Neither calculated nor measured, every value below is a machine-learned model's estimate of what the named method would find. Some random noise has been added.

When Ga at a site normally held by Al and interstitial Ag in adjacent positions in the θ-Al2O3 lattice is treated with estimated HSE06, the pair binding energy (neutral charge states, negative if unbound) is about 1.2 eV.
At the estimated HSE06 level, the pair binding strength (energy by which the neutral pair lies below its separate neutral constituents) for a complex of the Br-on-O substitution and N at an interstitial site at nearest-neighbour separation in rutile SnO2 is about 0.96 eV.
For the neutral-pair binding energy (positive when the pair is more stable than its separate neutral parts) of P on the B sublattice immediately neighbouring the B interstitial in bulk hexagonal BN, estimated HSE06 yields 3.4 eV.
In the case of a single Si vacancy next to the La-on-Zr substitution in ZrSiO4, the pair binding strength (energy by which the neutral pair lies below its separate neutral constituents) from estimated HSE06 is -0.1 eV.
Density functional theory with estimated HSE06 puts the pairwise binding energy for a single Ni interstitial next to a single Re atom replacing Zn in ZnS (F-43m) (remark: all defects neutral) at about 1.4 eV.
In the estimated HSE06 description of Sb at a site normally held by B immediately neighbouring substitutional Si on the As site in zinc-blende BAs, the defect-pair binding energy (all species neutral, positive for attraction) is 2.4 eV.
In the case of the Zn_i defect paired with one Sr atom in place of a host Zr atom at nearest-neighbour distance in ZrSiO4, the binding energy (drop in energy from two distant neutral defects to one neutral pair) from estimated HSE06 is 6.7 eV.
For the binding energy of the Bi_O substitutional defect as a nearest neighbour of Cu at an interstitial site in bixbyite Y2O3 (remark: all defects neutral), estimated HSE06 yields 3.32 eV.
For P substituting for O immediately neighbouring the In-on-Cu substitution in Cu2O, the pair binding strength (energy by which the neutral pair lies below its separate neutral constituents) expected from estimated HSE06 is 1.30 eV.
Question: For a defect pair in zinc-blende ZnTe with Se at a site normally held by Te next to an empty Zn lattice site, what is the defect-pair binding energy (all species neutral, positive for attraction) in estimated HSE06? Answer: 0.5 eV.
